To the reader: each result here is what a machine-learned model estimates the named functional would give, not a calculation or measurement. Some random noise has been added.

We report the ML-r²SCAN relaxed separation energy per unit area for a layer of Ta(110) on a substrate of BeO(11-20) with P at an areal density of 9.0 nm^-2 sandwiched between them (remark: not checked against measurements) as 0.05 J m⁻².
The entry for the Sn(100)/Ga-terminated Ti2GaC(0001) boundary decorated with 3.1e14 S atoms per square centimetre (remark: this method has passed no lab check, and failed one on pairs that react) records the ML-r2SCAN+rVV10 work of separation (relaxed separated slabs minus the joined interface, per unit area, with the impurity on its preferred side) as 0.6 J m⁻².
Here the relaxed separation work (lower of the values for leaving the impurity on the film or on the substrate) for the Cu(001)/B-terminated TiB2(0001) junction incorporating an amount of C equivalent to 0.33 ML (remark: not checked against measurements) is given by ML-r²SCAN as 2.47 J m⁻².
The ML-r2SCAN+rVV10 result for the work of adhesion (energy per area to part the interface into relaxed surfaces, leaving the impurity where the energy is lower) of the Au(001)/IrO2(101) junction incorporating 4.1e14 atoms/cm² of Cr (remark: this method has passed no lab check, and failed one on pairs that react) is 2.1 J m⁻².
With ML-r2SCAN+rVV10, the work of separation after relaxation for Al(111) on B-terminated VB2(0001) with B at a coverage of 3/4 ML trapped beneath the film (remark: this method has passed no lab check, and failed one on pairs that react) is 2.2 J m⁻².
In the ML-r2SCAN+rVV10 description of the Nb(110)/LiTaO3(10-10) interface with F at an areal density of 12.8 nm^-2 (remark: this method failed a lab check: a work of adhesion's change between two substrates), the work of separation is 0.7 J m⁻².
In ML-r²SCAN, the relaxed work of separation (impurity left on the energetically preferred surface) associated with Pt(001) deposited over H at 4.3 atoms per nm² on SrF2(111) (remark: not checked against measurements) is 0.3 J m⁻².
ML-r2SCAN+rVV10 puts the work of separation after relaxation for the Ru(0001)-on-Nb2O5(111) interface carrying 6.0 atoms/nm² of S (remark: this method failed a lab check: a work of adhesion's change between two substrates) at about 0.4 J m⁻².
Going by ML-r²SCAN, the relaxed separation work for the Pb(001)/Si-terminated Mo3Si(110) junction incorporating 6.9 atoms/nm² of Mg (remark: not checked against measurements) should be about 1.3 J m⁻².
For the W(110)-on-Ta2B(101) interface carrying C at a coverage of 0.42 ML (remark: this method has passed no lab check, and failed one on pairs that react), we find the ML-r2SCAN+rVV10 relaxed work of separation (impurity left on the energetically preferred surface) to be about 5.01 J m⁻².
In the case of the Cu(111)/ZrC(001) stack with S impurities at 6.0e14 cm⁻² between the layers (remark: this method has passed no lab check, and failed one on pairs that react), the relaxed interfacial work of separation from ML-r2SCAN+rVV10 is 0.8 J m⁻².
